# Predictions of a model fitted to DFT for real and hypothetical materials

Compound; Symmetry; Case; Theory; Remark; Result
Rb2Ag2ZrS4; P63/m; -; ML-r2SCAN; -; E_g (r2SCAN, no SOC) 2.39 eV
Ge₁₂H₃₄Gd₂N₂O₂₆P₄; P-1; -; ML-r2SCAN+rVV10 shifted to the HSE06 gap; -; direct-transition absorption onset at α = 10 × 10⁴ cm⁻¹ 5.55 eV
BeIrSbS₂; Pca2₁; -; ML-r2SCAN with spin–orbit coupling; -; spin splitting of the valence band 57.26 meV
Cr₂ONi₉; P4/mmm; -; ML-r2SCAN; -; maximum Drude plasma frequency 3.23 eV
Ni5SnZn4; P4/mmm; -; ML-r2SCAN; -; imaginary relative permittivity (2nk) at 633 nm 11.4
Er2Bi4Os3; C2/c; -; ML-r2SCAN+rVV10; 4f moments left out; energy of the lowest non-ferromagnetic order relative to the ferromagnetic state 0 meV per magnetic atom
interface between calcium(111) and Li-terminated lithium aluminate (101); -; -; ML-r2SCAN+rVV10; this method failed a lab check; adhesion work (no more than twice the surface energy of the metal) 0.75 J/m^2
glassy Ag₁₂Te₃₆S₅₂ (at.%); -; -; ML-r2SCAN+rVV10; a learned potential made the glass; average CN 2.9
Mn₉Si₄Ge₄Pd₁₀; Cm; -; ML-r2SCAN; -; A_U 1.13
Ba₂TiTe₅; Cm; -; ML-r2SCAN+rVV10; -; 13 component of the elastic stiffness tensor in Voigt notation 20 GPa
Nb3GaN; Cmcm; -; ML-r2SCAN; -; R at λ = 550 nm 54.8 %
Zr₆H₁₀CuN₈O₆; P-1; -; ML-r2SCAN+rVV10 shifted to the HSE06 gap; -; η_max of an ideal 0.5 μm thick solar cell (direct transitions only) 0.6 %
C₉H₁₂N₂O₆; P2₁/c; neutral point defect Vac_N, N-rich growth conditions; ML-r2SCAN; -; defect formation energy (no ionic relaxation) 7.0 eV
BiIn₈S₄; I4/m; -; ML-r2SCAN; -; crystal binding energy relative to isolated atoms 2.96 eV atom⁻¹
Y2Ni3AlSb4; P-4m2; -; ML-r2SCAN; -; R at λ = 650 nm 52.3 %
Sr₄Ni₃Ge; Pmm2; -; ML-r2SCAN; -; absorptive part of the interband relative permittivity at 0.5 eV 34.6
Cr₂V₄O₁₃; P2₁/c; -; ML-r2SCAN+U; -; estimated volume deformation potential of the minimum direct band gap 1.54 eV
CsCl-type SmRh; -; -; ML-r2SCAN; -; −Re(ε)/Im(ε) at a wavelength of 633 nm 0.25
glassy (CaO)₀.₆₉₃(Al₂O₃)₀.₃₀₇; -; -; ML-r2SCAN+rVV10; a learned potential made the glass; average number of nearest neighbors per cation 5.02
Ba₄MnAs₄; P4₂/nmc; -; ML-r2SCAN+rVV10; -; crystal binding energy relative to isolated atoms 3.90 eV atom⁻¹
glassy In₈Ge₁₅Te₄₂Se₃₅ (at.%); -; -; ML-r2SCAN+rVV10; a learned potential made the glass; average CN 2.6
Sr₂Ni₉B; P6/mmm; -; ML-r2SCAN; -; Debye sound velocity v_D 3.21 km s⁻¹
V₆Ru₅Pt; Immm; -; ML-r2SCAN; -; bulk modulus under hydrostatic loading 246 GPa
K3RhO3; P213; -; ML-r2SCAN; -; ΔE_f with SOC -1.34 eV atom⁻¹